Neural-network predictions for real and hypothetical materials:

| Compound | Symmetry | Case | Theory | Defect formation energy E_form of a closely spaced antisite pair [eV] |
|---|---|---|---|---|
| As2Te3 (arsenic tritelluride) | I41/acd | As_Te–Te_As double antisite, charge: 0 | ML-r²SCAN+rVV10 | 0.5 |
| CsBeVS3 | Cmcm | Cs_Be–Be_Cs double antisite, charge: 0 | ML-DFT (r2SCAN) | 4.7 |
| Zn3Ga4 | R-3 | Zn_Ga–Ga_Zn double antisite, charge: 0 | ML-DFT (r2SCAN) | 0.0 |
| Zr2Mg | I4/mcm | Mg_Zr–Zr_Mg double antisite, charge: 0 | ML-DFT (r2SCAN) | 0.6 |
| LuB6O9(OH)3 | R3c | Lu_H–H_Lu double antisite, charge: 0 | ML-DFT (r2SCAN) | 3.5 |
| C13H17N3OS | P-1 | N_C–C_N double antisite, charge: 0 | ML-DFT (r2SCAN) | 0.3 |
| LaScO3 (lanthanum scandate) | Pnma | Sc_La–La_Sc double antisite, charge: 0 | ML-DFT (r2SCAN) | 3.3 |
| Ti3ZnAl2C | Fd-3m | Al and Zn on each other's sites, charge: 0 | ML-DFT (r2SCAN) | 0.5 |